Estimates for ideal, clean interfaces

[ML-r2SCAN+rVV10] film of Pnma Ca₂SiO₄ (110) on P1̄ Te₃SeO₈ (001): interfacial work of separation = 0.68 J m⁻²
[ML-r2SCAN+rVV10] film of P6₃/mmc Cd (0001) on I4/mcm Fe₂B (101): interfacial work of separation = 1.86 J m⁻²
[ML-r2SCAN+rVV10] film of I4/mmm Pa (110) on P6₃/mmc Os (101̄1): interfacial work of separation = 5.84 J m⁻²
[ML-r2SCAN+rVV10] film of Fm3̄m Al (100) on P2₁2₁2₁ BeO₂H₂ (001) (remark: this method failed a lab check: work of separation): interfacial work of separation = 0.38 J m⁻²
[ML-r2SCAN+rVV10] film of Fm3̄m Ag (111) on Cmcm TaB (111): interfacial work of separation = 2.51 J m⁻²
[ML-r2SCAN+rVV10] Fm-3m PrH2(110) on Pnma NdRhO3(100) (remark: this method failed a lab check: work of separation): interfacial work of separation = 3.19 J m⁻²
[ML-r2SCAN+rVV10] film of Pnma CoB (001) on R3̄m Bi (0001): interfacial work of separation = 1.6 J m⁻²
[ML-r2SCAN+rVV10] film of Fd3̄m HfMo₂ (111) on R3̄ CaSnO₃ (0001) (remark: this method failed a lab check: work of separation): interfacial work of separation = 2.19 J m⁻²
[ML-r2SCAN+rVV10] Bi (0001)/SiO₂ (111) (α-cristobalite structure) interface (remark: this method failed a lab check: a work of adhesion's change between two substrates): interfacial work of separation = 0.3 J m⁻²
[ML-r2SCAN+rVV10] film of Fm3̄m K₂Te (110) on Pnma Bi₂S₃ (100): interfacial work of separation = 0.36 J m⁻²
[ML-r2SCAN+rVV10] P6/mmm TiB2(10-12) on P42/mnm RuO2(101): interfacial work of separation = 4.58 J m⁻²
[ML-r2SCAN+rVV10] film of Fm3̄m Rh (100) on Fm3̄m CdF₂ (111) (remark: this method failed a lab check: work of separation): interfacial work of separation = 0.93 J m⁻²
[ML-r2SCAN+rVV10] film of P2₁2₁2₁ Ag₂GeO₃ (001) on I4/mmm CaO₂ (001): interfacial work of separation = 0.84 J m⁻²
[ML-r2SCAN+rVV10] film of Pmmn Cu₃Sn (100) on P4/mmm TiAl (101): interfacial work of separation = 3.31 J m⁻²
[ML-r2SCAN+rVV10] I-42m Cu2ZnGeS4(110) on Pnma MoO3(100): interfacial work of separation = 0.25 J m⁻²
[ML-r2SCAN+rVV10] Pnma LaFeO3(110) on P-4m2 Ga2AsP(100) [zincblende (110)]: interfacial work of separation = 0.94 J m⁻²